| formula | symmetry | functional | remark | highest zone-center phonon frequency [cm-1] |
|---|---|---|---|---|
| BiInF6 | R-3 | ML-DFT (r2SCAN) | without LO-TO splitting | 544 |
| orthorhombic RbK2InBi2 | Ibam | ML-r2SCAN+rVV10 | without LO-TO splitting | 148 |
| cubic Ca6Hg9Se10Cl10 | I2_13 | ML-r2SCAN+rVV10 | without LO-TO splitting | 276 |
| rhombohedral Ba5Ca3Te8 | R-3m | ML-r2SCAN+rVV10 | without LO-TO splitting | 171 |